Machine-learning estimates, not calculations

HfZrO4 (Pc), F_i interstitial beside Si substituting for Hf, an ordered alloy
functional: ML-predicted HSE06
binding energy (positive if they attract) (Si_Hf(0) + F_i(0) → Si_Hf–F_i(0)): 0.82 eV

monoclinic ZrO2, nearest-neighbour configuration of the Cu_i defect and the La_Zr substitutional defect
functional: estimated HSE06
charge-conserving binding energy for La_Zr(-1) + Cu_i(+1) → La_Zr–Cu_i(0): 0.41 eV

wurtzite GaN (P63mc), Cl on N's site next to Y on Ga's site
functional: ML-estimated HSE06
neutral binding energy: 0.14 eV

quartz (SiO2) (P3221), Se occupying one O site and the Al-on-Si substitution on neighbouring sites
functional: ML-HSE06
association energy for Al_Si(0) + Se_O(+2) → Al_Si–Se_O(+2): 3.24 eV

4H-SiC, complex of a Si_C substitution and a vacant Si site
functional: ML-predicted HSE06
binding energy (positive if they attract) (Si_C(0) + v_Si(-2) → Si_C–v_Si(-2)): 2.52 eV

HfO2 (Pca21), complex of Ti replacing a Hf atom and interstitial K
functional: ML-estimated HSE06
complex binding energy, Ti_Hf(0) + K_i(+1) → Ti_Hf–K_i(+1): 0.43 eV

wurtzite AlN, V_N-V_N pair
functional: surrogate HSE06
defect-pair binding energy for v_N(+2) + v_N(+2) → v_N–v_N(+4): -1.09 eV

α-Al2O3, Mg substituting for Al and an extra F atom between lattice sites side by side
functional: ML-HSE06
binding energy, neutral complex from neutral partners: 1.11 eV

diamond-cubic Ge, one P atom in place of a host Ge atom with an interstitial Cl atom as its nearest neighbour
functional: estimated HSE06
binding energy of the complex formed via P_Ge(+1) + Cl_i(+1) → P_Ge–Cl_i(+2): -0.05 eV

diamond cubic Si (Fd-3m), complex of tellurium at a silicon site and a Mn_i interstitial
functional: estimated HSE06
equilibrium binding energy at mid-gap: 0.36 eV